Surrogate-model predictions

## α-Al2O3, Re_Al-Si_Al pair
estimated HSE results
binding energy (positive if they attract) (Re_Al(+3) + Si_Al(+1) → Re_Al–Si_Al(+4)): -1.18 eV

## β-Si3N4, C_N-Cr_i pair
surrogate HSE results
binding energy (positive if they attract) (C_N(0) + Cr_i(+2) → C_N–Cr_i(+2)): 1.74 eV

## 4H-SiC, Sb_C-Cl_i pair
estimated HSE results
binding energy (positive if they attract) (Sb_C(+1) + Cl_i(-1) → Sb_C–Cl_i(0)): 0.72 eV

## monoclinic ZrO2 (P21/c), Nb on Zr's site next to Nb on Zr's site
ML-predicted HSE results
binding energy (positive if they attract) (Fermi level at the conduction band's bottom): -0.1 eV

## Si-I, W_Si-V_Si pair
ML-estimated HSE results
binding energy (positive if they attract) (between neutral defects): 3 eV

## zinc-blende ZnSe (F-43m), As on Se's site next to Sr on Zn's site
ML-estimated HSE results
binding energy (positive if they attract) (As_Se(-1) + Sr_Zn(0) → As_Se–Sr_Zn(-1)): -0.05 eV

## rutile TiO2 (P42/mnm, No. 136), Li_Ti-H_i pair
estimated HSE results
binding energy (positive if they attract) (Li_Ti(-3) + H_i(+1) → Li_Ti–H_i(-2)): 0.32 eV

## HfO2 (Pca21, No. 29), defect pair of a titanium substitutional on hafnium and vanadium at an interstitial site
ML-predicted HSE results
binding energy (positive if they attract) (Ti_Hf(0) + vanadium_i(+1) → Ti_Hf–vanadium_i(+1)): 0.7 eV

## wurtzite ZnO, P_Zn-Se_O pair
surrogate HSE results
binding energy (positive if they attract) (P_Zn(+3) + Se_O(0) → P_Zn–Se_O(+3)): 0.13 eV

## wurtzite AlN (P63mc), Ga on N's site next to Y on Al's site
ML-predicted HSE results
binding energy (positive if they attract) (Ga_N(+2) + Y_Al(0) → Ga_N–Y_Al(+2)): 0.79 eV

## zinc-blende InP (F-43m), La on In's site next to O on P's site
ML-HSE results
binding energy (positive if they attract) (La_In(0) + O_P(+1) → La_In–O_P(+1)): 0.71 eV

## 2H-WSe2 (P63/mmc, No. 194), Ga_W-Co_i pair
surrogate HSE results
binding energy (positive if they attract) (Ga_W(-1) + Co_i(+1) → Ga_W–Co_i(0)): 0.67 eV

## ZnGaInO4 (P2/m, No. 10), Hf_In-W_Ga pair, ordered alloy
surrogate HSE results
binding energy (positive if they attract) (Hf_In(+1) + W_Ga(+1) → Hf_In–W_Ga(+2)): -0.16 eV

## ordered Hf0.5Zr0.5O2 (Pc, No. 7), Mn_Hf-Ta_Hf pair, ordered alloy
ML-predicted HSE results
binding energy (positive if they attract) (Fermi level at the conduction band's bottom): -1.03 eV

## cubic diamond (C), defect pair of nitrogen on a lattice site and vanadium on a lattice site
surrogate HSE results
binding energy (positive if they attract) (between neutral defects): 3.2 eV

## zircon (ZrSiO4), In_Si-P_Si pair
estimated HSE results
binding energy (positive if they attract) (In_Si(-1) + P_Si(-1) → In_Si–P_Si(-2)): 0.04 eV

## α-quartz GeO2, Ga_Ge-Li_Ge pair
ML-predicted HSE results
binding energy (positive if they attract) (Ga_Ge(-1) + Li_Ge(-2) → Ga_Ge–Li_Ge(-3)): -0.8 eV

## alpha-quartz SiO2, Sn_Si-Sr_Si pair
ML-predicted HSE results
binding energy (positive if they attract) (Sn_Si(0) + Sr_Si(0) → Sn_Si–Sr_Si(0)): 0.81 eV

## diamond-cubic Ge, Sn_Ge-Ti_Ge pair
estimated HSE results
binding energy (positive if they attract) (Fermi level at the valence band's top): 0.03 eV

## ZB GaAs, S_As-Sb_Ga pair
ML-estimated HSE results
binding energy (positive if they attract) (Fermi level at mid-gap): -0.91 eV

## wurtzite BeO (P63mc), F on O's site next to S on O's site
ML-HSE results
binding energy (positive if they attract) (F_O(+1) + S_O(0) → F_O–S_O(+1)): 0.23 eV

## zinc-blende CdTe, Hf_Cd-Co_i pair
ML-predicted HSE results
binding energy (positive if they attract) (between neutral defects): 0.26 eV

## zinc-blende Si0.5Ge0.5, As_Si-Be_i pair, ordered alloy
ML-predicted HSE results
binding energy (positive if they attract) (As_Si(+1) + Be_i(0) → As_Si–Be_i(+1)): 0.16 eV

## wurtzite GaN (P63mc), interstitial Ga next to interstitial N
surrogate HSE results
binding energy (positive if they attract) (between neutral defects): 3.03 eV

## CuAu-type In0.5Ga0.5As, O_As-Co_i pair, ordered alloy
ML-predicted HSE results
binding energy (positive if they attract) (O_As(+1) + Co_i(+1) → O_As–Co_i(+2)): -0.13 eV

## beta-Ga2O3 (C2/m), F on O's site next to Zr on Ga's site
ML-HSE results
binding energy (positive if they attract) (between neutral defects): -0.62 eV

## rutile SnO2, Lu_Sn-H_i pair
surrogate HSE results
binding energy (positive if they attract) (Lu_Sn(-1) + H_i(+1) → Lu_Sn–H_i(0)): 0.76 eV